These calculated values have been blurred a little, so none is exact.

Turning to an Al3Sc (111) coating on PtCoO2 (01−12) (remark: this method failed its lab check), the approximate r2SCAN+rVV10 W_sep amounts to 3.40 J/m².
Using approximate r2SCAN+rVV10, we find that the W_sep for a cobalt (0001) coating on quartz-structured germanium dioxide (0001) (remark: this method failed a lab check: a work of adhesion's change between two substrates) is 0.2 J/m².
For reference, the approximate r2SCAN+rVV10 W_sep for a P63/mmc trititanium aluminide (0001)/Pm-3m Mg3NF3 (100) junction (remark: this method failed a lab check: work of separation) is about 1.19 J/m².
For the W_sep of a C2/m CuAl (001)/I4/mmm bismuth oxyselenide (103) junction (remark: this method failed a lab check: work of separation), approximate r2SCAN+rVV10 yields 1.7 J/m².
The approximate r2SCAN+rVV10 number for the W_sep of a Pnma titanium monosilicide (001)/P63/mmc tungsten disulfide (0001) junction (remark: this method failed a lab check: work of separation) is 1.00 J/m².
Approximate r2SCAN+rVV10 W_sep for a Fm-3m cobalt disilicide (111)/Pm-3m PrMg (111) junction: about 3.20 J/m².
For a Cmcm scandium monogermanide (010)/Fm-3m lanthanum phosphide (100) junction (remark: this method failed a lab check: work of separation), approximate r2SCAN+rVV10 gives the W_sep as 0.86 J/m².
The entry for In(101) on Sn-ended Zr2SnC(0001) (211 MAX structure) records the approximate r2SCAN+rVV10 W_sep as 1.42 J/m².
Approximate r2SCAN+rVV10 predicts the W_sep for a silver (001) coating on Ta-terminated tantalum diboride (0001) to be 3.05 J/m².
According to approximate r2SCAN+rVV10, the W_sep for a Pca21 hafnium oxide (110)/P21/m hafnium trisulfide (001) junction equals 0.67 J/m².
Using approximate r2SCAN+rVV10, we find that the W_sep for TiAl(101) on Ti-ended CaTiO3(010) (orthorhombic perovskite structure) (remark: this method failed a lab check: a work of adhesion's change between two substrates) is 2.16 J/m².
With exchange and correlation described by approximate r2SCAN+rVV10, the W_sep for an I4/mmm molybdenum disilicide (001)/P42/nmc hafnium oxide (001) junction (remark: this method failed a lab check: work of separation) is 1.52 J/m².
Within approximate r2SCAN+rVV10, the W_sep for a Pna21 cadmium diphosphide (100)/Pmc21 InGaN2 (010) [wurtzite (10-10)] junction comes to about 1.9 J/m².
For a P4/nmm zirconium monosulfide (001)/P42/mnm tantalum dioxide (110) junction, the approximate r2SCAN+rVV10 W_sep is 0.92 J/m².
The W_sep for Mo(110) on LaScO3(100) (orthorhombic perovskite structure) (remark: this method failed a lab check: a work of adhesion's change between two substrates), according to approximate r2SCAN+rVV10, is 2.1 J/m².
